Estimated by a model fitted to DFT

I4/m Ti4O5(100) on P4/nmm LaOF(001); ML-predicted r2SCAN+rVV10 (remark: this method failed a lab check: work of separation); W_sep 1.55 J/m^2
cubic gallium arsenide (110) with a β-Mn-type Mo3Al2C (110) overlayer; ML-predicted r2SCAN+rVV10 (remark: this method failed a lab check: work of separation); W_sep 1.98 J/m^2
I41/amd TiO2(101) on R-3m NaN3(01-12); ML-predicted r2SCAN+rVV10; W_sep 0.61 J/m^2
orthorhombic GeAsSe (001) with a cubic V3Ge (100) overlayer; ML-predicted r2SCAN+rVV10 (remark: this method failed a lab check: work of separation); W_sep 2.44 J/m^2
Fd-3m LaMg2(110) on Pm-3n V3Sb(110); ML-predicted r2SCAN+rVV10; W_sep 3.04 J/m^2
4H silicon carbide (11-20) with a rhombohedral magnesium titanate (01-12) overlayer; ML-predicted r2SCAN+rVV10; W_sep 3.1 J/m^2
cobalt aluminide (110) bonded to SnO2-terminated cubic perovskite-type barium stannate (001); ML-predicted r2SCAN+rVV10 (remark: this method failed a lab check: a work of adhesion's change between two substrates); W_sep 2.1 J/m^2
orthorhombic calcium titanate (010) with a tetragonal bismuth oxyfluoride (001) overlayer; ML-predicted r2SCAN+rVV10; W_sep 1.53 J/m^2
Nb(110) on Sc-ended ScB2(0001) (aluminium diboride structure); ML-predicted r2SCAN+rVV10 (remark: this method has passed no lab check, and failed one on pairs that react); W_sep 3.33 J/m^2
P4/mmm PdHg(101) on Pnma PbBr2(100); ML-predicted r2SCAN+rVV10 (remark: this method failed a lab check: work of separation); W_sep 0.38 J/m^2
orthorhombic germanium difluoride (100) with a tetragonal tantalum arsenide (103) overlayer; ML-predicted r2SCAN+rVV10 (remark: this method failed a lab check: work of separation); W_sep 0.69 J/m^2
cubic scandium antimonide (100) with a tetragonal Zr3Te (100) overlayer; ML-predicted r2SCAN+rVV10; W_sep 1.71 J/m^2
Fd-3m LiZn(110) on Cmcm TaB(010); ML-predicted r2SCAN+rVV10; W_sep 3.11 J/m^2
hexagonal CaAgP (10-10) with a cubic spinel zinc thioaluminate (111) overlayer; ML-predicted r2SCAN+rVV10; W_sep 1.57 J/m^2
orthorhombic perovskite SrNbO3 (010) with a hexagonal molybdenum monocarbide (10-10) overlayer; ML-predicted r2SCAN+rVV10; W_sep 3.41 J/m^2
L12 VRh3 (110) with a hexagonal Ta3AlC2 (0001) overlayer; ML-predicted r2SCAN+rVV10; W_sep 5.7 J/m^2
C49 zirconium disilicide (010) with a rhombohedral titanium(III) oxide (11-20) overlayer; ML-predicted r2SCAN+rVV10; W_sep 1.98 J/m^2
TiN(001) on TaC(001) (rock salt structure); ML-predicted r2SCAN+rVV10 (remark: this method has passed no lab check, and failed one on pairs that react); W_sep 1.3 J/m^2
tetragonal strontium orthotitanate (001) with an orthorhombic SrCaSn (100) overlayer; ML-predicted r2SCAN+rVV10; W_sep 0.68 J/m^2
face-centered cubic aluminum (110) with a tetragonal ditantalum boride (211) overlayer; ML-predicted r2SCAN+rVV10; W_sep 3.49 J/m^2
Pm-3m Ti3AlC(111) on P63/mmc Zr3Al3C5(0001); ML-predicted r2SCAN+rVV10; W_sep 3.04 J/m^2
tetragonal BaZrN2 (001) with an orthorhombic Rb2P3 (111) overlayer; ML-predicted r2SCAN+rVV10; W_sep 0.49 J/m^2
orthorhombic perovskite potassium niobate (100) with a cubic cesium lead bromide (110) overlayer; ML-predicted r2SCAN+rVV10; W_sep 0.42 J/m^2
magnesium (0001) bonded to wolframite-type magnesium tungstate (010); ML-predicted r2SCAN+rVV10 (remark: this method failed a lab check: a work of adhesion's change between two substrates); W_sep 0.61 J/m^2
cubic cobalt monosilicide (100) with an inverse perovskite Ti3AlN (100) overlayer; ML-predicted r2SCAN+rVV10; W_sep 3.32 J/m^2
thallium (0001) bonded to Sc-terminated aluminium diboride-type scandium diboride (11−21); ML-predicted r2SCAN+rVV10 (remark: this method has passed no lab check, and failed one on pairs that react); W_sep 1.3 J/m^2
rhombohedral Ag3AsSe3 (11-20) with an orthorhombic V6Si5 (011) overlayer; ML-predicted r2SCAN+rVV10 (remark: this method failed a lab check: work of separation); W_sep 2.23 J/m^2
P63/mmc Ti2AlC(0001) on P63/mmc PtSn(10-10); ML-predicted r2SCAN+rVV10; W_sep 3.31 J/m^2
orthorhombic PbBi2S4 (001) with a cubic strontium sulfide (100) overlayer; ML-predicted r2SCAN+rVV10; W_sep 0.39 J/m^2
γ-Ni (111) with a cubic HfW2 (100) overlayer; ML-predicted r2SCAN+rVV10; W_sep 4.63 J/m^2
yttrium (0001) bonded to titanium dioxide (100) (rutile type); ML-predicted r2SCAN+rVV10 (remark: this method failed a lab check: a work of adhesion's change between two substrates); W_sep 2.62 J/m^2
cubic cobalt(II) oxide (100) with a B3 aluminum antimonide (100) overlayer; ML-predicted r2SCAN+rVV10; W_sep 1.33 J/m^2